Approximate values from a learned model

Compound & Space group & System & Functional & Remark & Result \\
\hline
triclinic Ba9Nb4Cr2Cu2O23 & #1 & - & ML-r2SCAN+U & without LO-TO splitting & maximum zone-center phonon frequency (no LO-TO splitting) 801 cm⁻¹ \\
film of titanium dioxide (110) (P42/mnm) on AlGaN2(010) [wurtzite (10-10)] & - & - & ML-r2SCAN+rVV10 & this method failed a lab check & work of interfacial separation 1.0 J/m2 \\
Gd3Si5 on 3C-SiC(110) & - & - & ML-r2SCAN with HSE06 band edges & this method failed a lab check; 4f levels left out & Ec − EF at the interface 0.5 eV \\
monoclinic K2UZr2Se6 & #12 & - & ML-r2SCAN+rVV10 & - & shear elastic modulus 22 GPa \\
In3AlO6 & R-3 & interstitial H & an ML model of the study of a defect (r2SCAN, against HSE06's band edges) & further charges may be stable & defect formation enthalpy at mid-gap EF under the growth conditions most favourable to the defect 0.1 eV \\
monoclinic Zn2Si5AsP7 & #5 & substitutional Ca on the Zn site (Ca_Zn) & ML-r2SCAN with HSE06 band edges & further charges may be stable & E(0/+) - E_VBM 0.1 eV \\
YCr6Ge6 & Amm2 & (171) surface & ML-RPBE & - & adsorption energy of CO calculated with the RPBE functional -1.6 eV \\
tetragonal Sc2AuZn & #123 & - & ML-r²SCAN & - & formation energy -0.7 eV/atom \\
Ni10Ag6Pt11Au9 & Immm & - & ML-r²SCAN & - & intraband plasma frequency 4.2 eV \\
GaAsSb (Sb fraction 0.3125)/GaAsSb (Sb fraction 0.4375) interface on InP(001) & - & - & ML-HSE06 + spin-orbit coupling & this method failed a lab check & valence band offset of the first layer with respect to the second layer 0.0 eV \\
orthorhombic MgCu3Rb2 & #65 & (110) surface plane & ML-RPBE & - & hydrogen adsorption energy calculated with the RPBE functional -0.2 eV \\
trigonal NaLiZnSe2 & #156 & Na on the Li site (Na_Li), in the growth environment that most promotes this defect & ML-r2SCAN+rVV10 with HSE06 band edges & further charges may be stable & defect formation energy E^f for a mid-gap Fermi level 0.3 eV \\
La2Ni4CuFe & P-3m1 & - & ML-r²SCAN & - & intraband plasma frequency 3.5 eV \\
monoclinic CsRb3Cr6Te12 & #12 & - & ML-r²SCAN & - & formation energy -0.7 eV/atom \\
monoclinic ScGa3N4 & #8 & N vacancy (V_N), in the growth environment that most promotes this defect & ML-r2SCAN with HSE06 band edges & further charges may be stable & defect formation energy E^f for a mid-gap Fermi level 0.9 eV \\
β-(Al0.375Ga0.625)2O3/β-Al0.5In0.5GaO3 interface on β-Al0.75In0.25GaO3(−201) & - & - & an ML model of a dielectric-dependent hybrid + spin-orbit coupling & this method failed a lab check & conduction band offset of the second layer with respect to the first layer -0.4 eV \\
trigonal CaMgBe4N4 & #164 & (11-20) surface plane & ML-r²SCAN & - & valence band maximum below the vacuum level 3.8 eV \\
orthorhombic aluminium orthovanadate & #63 & vanadium on the Al site & ML-r2SCAN with HSE06 band edges & further charges may be stable & E(-/0) - E_VBM 4.0 eV \\
La3Y3Si4 & Amm2 & - & ML-r²SCAN & - & formation energy -0.7 eV/atom \\
tetragonal Y4ThN5 & #139 & (110) surface plane & ML-r²SCAN & - & surface energy 1.1 J/m2 \\
amorphous Si37Al30La28Zr5 oxynitride with 22% N & - & - & ML-r2SCAN+rVV10 & a learned potential made the glass & E 104 GPa \\
In0.4375Ga0.5625As0.25P0.75/In0.3125Ga0.6875P on In0.125Ga0.875P(110) & - & - & ML-HSE06 + spin-orbit coupling & this method failed a lab check & valence band offset of the first layer with respect to the second layer 0.3 eV \\
germanium(110)/Ti2AlN interface & - & - & ML-r²SCAN & - & interfacial energy -0.4 J/m2 \\
orthorhombic Sc6GeS4 & #63 & (111) surface plane & ML-r²SCAN & - & surface energy 1.0 J/m2 \\